# Values estimated by a neural network for materials that may not exist (not simulated directly)

Li5Hf2Mg2N5 (P2_1/c) was studied in ML-r2SCAN, where its predicted band-gap deformation potential dE_g/d ln V equals 0.1 eV.

Tm4Ni2InOs4 (C2/m) was studied in ML-r2SCAN, where its optical absorption per unit volume of a small spherical particle in water between 400 and 700 nm equals 13 μm²/μm³.

ZnGeS2 (P3m1) (at 300 K) was studied in ML-r2SCAN+rVV10, where its lattice thermal conductivity κl in the c direction equals 4 W/m-K.

LiGaGeO4 (I-4) was studied in ML-r2SCAN, where its highest lattice vibrational frequency equals 865 1/cm.